W3Pt on amorphous ZrO2
functional: ML-r2SCAN meta-GGA
remark: a learned potential made the glass; this method failed a lab check
effective work function of the metal on the dielectric: 4.19 eV

non-crystalline Si₀.₅₆Al₀.₃₂Ca₀.₁₂O₀.₈₄₂N₀.₅₈₅
functional: ML-r2SCAN with HSE06's shift
remark: a learned potential made the glass; this method failed a lab check
estimated Tauc optical gap: 5.22 eV

amorphous Si61Al26La13 oxide
functional: an ML model of a learned potential
dens.: 2.90 g/cc

ML GaSe contacted by ZrSiSe
functional: ML-r2SCAN+rVV10 with HSE06 band edges
remark: this method failed a lab check
electron Schottky barrier: 1.60 eV

Cd(0001) on MgCO3(10−14) (calcite structure)
functional: ML-r2SCAN+rVV10 with HSE06 band edges
electron Schottky barrier: 2.33 eV

non-crystalline 39Ga₂O₃–31In₂O₃–30Sc₂O₃ (mol%)
functional: ML-r2SCAN+rVV10
remark: a learned potential made the glass
energy of formation: -2.46 eV atom⁻¹

tetragonal CuGaS₂ (110) with a monoclinic BiO₂ (100) overlayer
functional: ML-r2SCAN+rVV10 with HSE06 band edges
valence band offset of BiO₂ with respect to CuGaS₂: -1.26 eV

non-crystalline Si₀.₆₆Al₀.₃La₀.₀₄O₀.₆₈N₀.₇₆₇
functional: ML-r2SCAN meta-GGA
remark: a learned potential made the glass
εs: 8.7

monoclinic CdAl₃Sb₅ (cadmium aluminum antimonide) [P2₁]
functional: ML-r2SCAN, quasi-harmonic to first order
mean linear thermal expansion coefficient at 300 K from r2SCAN: 6.5 ppm/°C

Ca3Cr2O7 [Cmc21]
functional: ML-r2SCANh
remark: without LO-TO splitting
maximum zone-center phonon frequency (no LO-TO splitting): 762 cm^-1

orthorhombic MoO₃ (100) with a cubic ZrO₂ (111) overlayer
functional: ML-r2SCAN+rVV10 with HSE06 band edges
valence band offset of ZrO₂ with respect to MoO₃: 2.02 eV

monoclinic Tl₂Nb₃Te₆ (thallium niobium telluride) [C2/m]
functional: ML-r2SCAN+rVV10, from the Fermi surface
directionally averaged Drude plasma energy: 1.85 eV